These calculated values have been blurred a little, so none is exact

With approximate hybrid DFT (HSE06), we obtain for the P_C–P_C center in diamond (C) (remark: P_C–P_C(-1) has rearranged away from the named sites; the host may rearrange around P_C–P_C(-1); P_C–P_C(-2) has rearranged away from the named sites; the host may rearrange around P_C–P_C(-2)) a transition level ε(−/2−) measured down from the CBM of 0.1 eV.
Calculations on Hf on Al's site next to a vacancy of O in θ-Al2O3 (C2/m) with approximate hybrid DFT (HSE06) (remark: Hf_Al–v_O(+3) has rearranged away from the named sites) yield a transition level ε(3+/+) measured down from the CBM of 3.85 eV.
Calculations on the Ga_Zn–V_In center in ZnGaInO4 (P2/m) (ordered alloy) with approximate hybrid DFT (HSE06) (remark: Ga_Zn–v_In(+2) can rearrange into a lower defect; the host may rearrange around Ga_Zn–v_In(+2); a lower state of Ga_Zn–v_In(+2) may be missing; the host may rearrange around Ga_Zn–v_In(+1); Ga_Zn–v_In can rearrange into a lower defect) yield a transition level ε(2+/+) measured down from the CBM of 2.77 eV.
With approximate hybrid DFT (HSE06), we obtain for the Sn_Si–Zr_Si center in alpha-quartz SiO2 (P3_221) a transition level ε(+/0) measured down from the CBM of 7.56 eV.
With approximate hybrid DFT (HSE06), we obtain for Y_Hf in HfO2 (Pca2_1) a transition level ε(0/−) measured down from the CBM of 5.97 eV.
Calculations on the Se_P–Sn_In center in InP with approximate hybrid DFT (HSE06) yield a transition level ε(+/0) measured down from the CBM of 0.1 eV.
Calculations on the V_S–H_i center in 2H-MoS2 with approximate hybrid DFT (HSE06) yield a transition level ε(+/0) measured down from the CBM of 1.25 eV.
With approximate hybrid DFT (HSE06), we obtain for the Zr_Ga–V_Ga center in β-Ga2O3 (C2/m) (remark: Zr_Ga–v_Ga can rearrange into a lower defect) a transition level ε(0/2−) measured down from the CBM of 3.3 eV.